- ScB2(0001) with a Mg2PN3(100) overlayer: ML-r2SCAN+rVV10 (remark: this method failed a lab check) work of separation 2.0 J/m²
- Pa-3 RuTe2(100) on P-4m2 InGaAs2(100) [zincblende (110)]: ML-r2SCAN+rVV10 (remark: this method failed a lab check) work of separation 1.0 J/m²
- Bi4Te3(10-14) with an YSF(0001) overlayer: ML-r2SCAN+rVV10 (remark: this method failed a lab check) work of separation 0.4 J/m²
- CoCr2O4(110) with a Si(100) overlayer: ML-r2SCAN+rVV10 (remark: this method failed a lab check) work of separation 2.1 J/m²
- CuAl(001) with a Pt(111) overlayer: ML-r2SCAN+rVV10 (remark: this method failed a lab check) work of separation 4.5 J/m²
- Y3GaO6(110) with a TiSi2(111) [Fddd] overlayer: ML-r2SCAN+rVV10 (remark: this method failed a lab check) work of separation 1.1 J/m²
- DyH2(111) with a Pd(100) overlayer: ML-r2SCAN+rVV10 (remark: this method failed a lab check) work of separation 3.4 J/m²
- I-42d CuInSe2(101) on F-43m InAs(110): ML-r2SCAN+rVV10 (remark: this method failed a lab check) work of separation 0.8 J/m²
- P63/mmc NiSb(10-10) on R-3m MgCN2(01-12): ML-r2SCAN+rVV10 (remark: this method failed a lab check) work of separation 0.3 J/m²
- FeSi2(010) with a PdCu3(110) overlayer: ML-r2SCAN+rVV10 (remark: this method failed a lab check) work of separation 3.5 J/m²
- WC(10-11) with a LaBi(100) overlayer: ML-r2SCAN+rVV10 (remark: this method failed a lab check) work of separation 2.2 J/m²
- TaON(100) with a V3Sb(100) overlayer: ML-r2SCAN+rVV10 (remark: this method failed a lab check) work of separation 2.8 J/m²
- ScGe2(010) with a MgMoN2(10-12) overlayer: ML-r2SCAN+rVV10 (remark: this method failed a lab check) work of separation 2.5 J/m²
- RuB2(110) with a TaN(10-11) [P-6m2] overlayer: ML-r2SCAN+rVV10 (remark: this method failed a lab check) work of separation 4.5 J/m²
- ScAlN2(010) [wurtzite (10-10)] with a Ti3B4(001) overlayer: ML-r2SCAN+rVV10 (remark: this method failed a lab check) work of separation 2.3 J/m²
- ZrB2(0001) with an Al(110) overlayer, fit 4: ML-r2SCAN+rVV10 (remark: this method failed a lab check) work of separation 4.1 J/m²
- SiC(110) [F-43m] with a HfGe2(021) overlayer: ML-r2SCAN+rVV10 (remark: this method failed a lab check) work of separation 2.3 J/m²
- InP(100) with a Re(10-10) overlayer, fit 2: ML-r2SCAN+rVV10 (remark: this method failed a lab check) work of separation 3.4 J/m²
- Fm-3m Ag(111) on P2/c GdTaO4(001): ML-r2SCAN+rVV10 (remark: this method failed a lab check) work of separation 0.6 J/m²
- t-ZrO2(100) with a Rb2Se(111) overlayer: ML-r2SCAN+rVV10 (remark: this method failed a lab check) work of separation 0.6 J/m²
- GeSb2Te4(0001) with a SiTe2(0001) overlayer: ML-r2SCAN+rVV10 (remark: this method failed a lab check) work of separation 0.3 J/m²
- SrB2As2(11-20) [R-3m] with a Ta(110) overlayer: ML-r2SCAN+rVV10 (remark: this method failed a lab check) work of separation 2.7 J/m²
- Fd-3m Ge(110) on P63/mcm Hf5Ge3(10-10): ML-r2SCAN+rVV10 (remark: this method failed a lab check) work of separation 3.2 J/m²
- KBrO3(11-20) with a TbZn(100) overlayer: ML-r2SCAN+rVV10 (remark: this method failed a lab check) work of separation 5.0 J/m²
- Cs2SnCl6(100) with a trigonal SiO2(10-10) overlayer: ML-r2SCAN+rVV10 (remark: this method failed a lab check) work of separation 0.6 J/m²
- MgGeN2(010) with a Ti3AlN(111) overlayer: ML-r2SCAN+rVV10 (remark: this method failed a lab check) work of separation 3.6 J/m²
- BaMgF4(010) with a LaZn(111) overlayer: ML-r2SCAN+rVV10 (remark: this method failed a lab check) work of separation 0.7 J/m²
- NdOBr(001) with a Bi2In4S9(100) overlayer: ML-r2SCAN+rVV10 (remark: this method failed a lab check) work of separation 0.2 J/m²
- P4/nmm WO3(001) on Fm-3m LiBr(110): ML-r2SCAN+rVV10 (remark: this method failed a lab check) work of separation 0.4 J/m²
- CuGaS2(110) with a K3OI(110) overlayer: ML-r2SCAN+rVV10 (remark: this method failed a lab check) work of separation 0.4 J/m²
- Fm-3m Au(110) on P-3m1 MgBe2N2(10-11): ML-r2SCAN+rVV10 (remark: this method failed a lab check) work of separation 1.0 J/m²
- SrV2O6(001) with a Ta3B2(100) overlayer: ML-r2SCAN+rVV10 (remark: this method failed a lab check) work of separation 2.6 J/m²